A fitted model's guesses for real and hypothetical materials (not first-principles results)

With ML-r2SCAN with hybrid band edges, we obtain for amorphous Tb0.9Hf0.1O1.55 on GaN (remark: a learned potential made the glass; this method failed a lab check; 4f levels left out) an electron injection barrier of 1.34 eV.
Calculations on a-Sn₀.₈Ge₀.₂O₁.₈ on a GaN substrate with ML-r2SCAN with hybrid band edges (remark: a learned potential made the glass; this method failed a lab check) yield an electron injection barrier of -1.03 eV.
With ML-r2SCAN with hybrid band edges, we obtain for a-Ba₂Tm₂O₅ on a GaAs substrate (remark: a learned potential made the glass; this method failed a lab check; 4f levels left out) an electron injection barrier of 1.52 eV.
Calculations on a-TiO₁.₂₂N₀.₅₂ on a 1L-WSe₂ substrate with ML-r2SCAN with hybrid band edges (remark: a learned potential made the glass; this method failed a lab check) yield an electron injection barrier of -0.33 eV.
Calculations on a-Hf₀.₆Y₀.₄O₁.₈ on a 4H-SiC substrate with ML-r2SCAN with hybrid band edges (remark: a learned potential made the glass; this method failed a lab check) yield an electron injection barrier of 0.59 eV.
With ML-r2SCAN with hybrid band edges, we obtain for a-HfSiO₄ on a 1L-MoS₂ substrate (remark: a learned potential made the glass; this method failed a lab check) an electron injection barrier of 2.54 eV.
With ML-r2SCAN with hybrid band edges, we obtain for a-Tm₀.₈Si₀.₂O₁.₆ on a GaN substrate (remark: a learned potential made the glass; this method failed a lab check; 4f levels left out) an electron injection barrier of 2.03 eV.
With ML-r2SCAN with hybrid band edges, we obtain for amorphous B0.6P0.4O1.9 on 4H-SiC (remark: a learned potential made the glass; this method failed a lab check) an electron injection barrier of 4.42 eV.